Learned estimates of DFT results for known or invented materials (not simulated directly):

| Crystal | Symmetry | Functional | ΔE_f [eV/atom] |
|---|---|---|---|
| InMg3LiS5 | #5 | ML-r2SCAN+rVV10 | -1.43 |
| Sc5CI8 | #12 | ML-r2SCAN meta-GGA | -1.28 |
| Pd20Th3Ge6 | #225 | ML-r2SCAN meta-GGA | -0.68 |
| Al3CuIr2Zr2Hf | #38 | ML-r2SCAN meta-GGA | -0.84 |